Estimated by a model fitted to DFT

With ML-predicted HSE06, we obtain for a nearest-neighbor pair of interstitial Fe and Ti in place of one Hf atom in HfSiO4 (I41/amd) (remark: shallow levels aren't counted) a (-1/-2) level measured from the valence band maximum of 6.11 eV.

With ML-HSE06, we obtain for a vacant Si site and one Nb atom in place of a host Si atom on neighbouring sites in zinc-blende SiGe (F-43m) (an ordered alloy) a binding energy at E_F = the valence band's top of 0.28 eV.

With estimated r2SCAN, we obtain for interstitial Au diffusion in SiC (F-43m) (3C, charge -1) a migration barrier of 1.74 eV.

With ML-HSE06, we obtain for a complex of In substituting for Zr and a Na interstitial in monoclinic ZrO2 (remark: shallow levels aren't counted) a +1/0 thermodynamic level below the CBM of 4.82 eV.

With ML-estimated HSE06, we obtain for Pt on Si's site next to interstitial Mn in diamond cubic Si (Fd-3m) a binding energy (Fermi level at the valence band's top) of 0.46 eV.

With ML-predicted HSE06, we obtain for Fe on Hf's site next to W on Hf's site in baddeleyite-type HfO2 (remark: shallow levels aren't counted) a position of the +3/+2 level above the VBM of 0.26 eV.

With ML-estimated HSE06, we obtain for the Ge_Al-Mn_i complex in alpha-Al2O3 (remark: shallow levels aren't counted) a CBM-referenced depth of ε(-3/-4) of 0.01 eV.

Calculations on Be on the Sc sublattice in the first coordination shell of Be on the Sc sublattice in cubic Sc2O3 with ML-predicted HSE06 yield a binding energy at E_F = mid-gap of 0.05 eV.

Calculations on the -1 state of the interstitial Al atom in BN (F-43m) (zinc-blende) with ML-estimated HSE06 yield a migration barrier of 2.6 eV.

Calculations on Zn on the Ga sublattice as a nearest neighbour of one Ta atom in place of a host In atom in InGaZnO4 (P2/m) (an ordered alloy) with surrogate HSE06 yield a Fermi-level-dependent binding energy at the valence band's top of 0.09 eV.

With surrogate HSE06, we obtain for one Cl atom in an interstitial position as a nearest neighbour of a single N atom replacing O in rock-salt MgO a binding energy (positive if they attract) (Fermi level at the conduction band's bottom) of -0.12 eV.

Calculations on an interstitial F atom and a single Mn atom replacing Ga side by side in beta-Ga2O3 (C2/m) with ML-predicted HSE06 yield a pair binding energy (Mn_Ga(-1) + F_i(-1) → Mn_Ga–F_i(-2)) of -0.25 eV.